Estimated by a model fitted to DFT

| Crystal | Space group | System | Functional | Result |
|---|---|---|---|---|
| monoclinic HfO₂ | - | aluminum–bromine complex (Al_Hf–Br_O) | estimated hybrid DFT (HSE06) | pair binding energy for EF = Ev + Eg/2 (positive = bound) 1.7 eV |
| anatase (TiO₂) | - | lithium–nitrogen complex (Li_Ti–N_O) | surrogate hybrid DFT (HSE06) | pair binding energy for Li_Ti′ + N_O••••• -> (Li_Ti–N_O)•••• (positive = bound) 3.45 eV |
| HfZrO₄ | Pc | lanthanum–rhenium complex (La_Zr–Re_Zr), long-range-ordered alloy | ML-predicted hybrid DFT (HSE06) | pair binding energy for La_Zr′ + Re_Zr′′ -> (La_Zr–Re_Zr)′′′ (positive = bound) -0.01 eV |
| AlN | - | oxygen–zirconium complex (O_N–Zr_Al) | surrogate hybrid DFT (HSE06) | pair binding energy for neutral defects (positive = bound) 1.43 eV |
| monoclinic Ga₂O₃ | - | strontium–hydrogen complex (Sr_Ga–Hᵢ) | ML-hybrid DFT (HSE06) | pair binding energy for neutral defects (positive = bound) 4.04 eV |
| monoclinic ZrO₂ | P2₁/c | lutetium–sulfur complex (Lu_Zr–S_O) | surrogate hybrid DFT (HSE06) | pair binding energy for Lu_Zr′ + S_O•••••• -> (Lu_Zr–S_O)••••• (positive = bound) 1.48 eV |
| GaN | - | vacancy–oxygen complex (Vac_Ga–Oᵢ) | ML-estimated hybrid DFT (HSE06) | pair binding energy for Vac_Ga× + Oᵢ× -> (Vac_Ga–Oᵢ)× (positive = bound) 2.42 eV |
| alpha-quartz SiO₂ | - | sodium–hydrogen complex (Na_Si–Hᵢ) | ML-hybrid DFT (HSE06) | pair binding energy for Na_Si′′ + Hᵢ• -> (Na_Si–Hᵢ)′ (positive = bound) 3.93 eV |
| 4H-SiC | P63mc | interstitial Li next to interstitial Si | ML-predicted hybrid DFT (HSE06) | pair binding energy for Liᵢ• + Siᵢ′′ -> (Liᵢ–Siᵢ)′ (positive = bound) 2.5 eV |
| alpha-Al₂O₃ | - | germanium–scandium complex (Ge_Al–Sc_Al) | surrogate hybrid DFT (HSE06) | pair binding energy for neutral defects (positive = bound) 0.17 eV |
| β-Si₃N₄ | - | carbon–sulfur complex (C_Si–S_N) | ML-predicted hybrid DFT (HSE06) | pair binding energy for EF = Ev + Eg/2 (positive = bound) 1.84 eV |
| InGaZnO₄ | P2/m | phosphorus–tungsten complex (P_Ga–W_Zn), long-range-ordered alloy | surrogate hybrid DFT (HSE06) | pair binding energy for P_Ga× + W_Zn• -> (P_Ga–W_Zn)• (positive = bound) 0.32 eV |
| Si | - | fluorine–silicon complex (Fᵢ–Siᵢ) | estimated hybrid DFT (HSE06) | pair binding energy for EF = Ev + Eg/2 (positive = bound) 1.8 eV |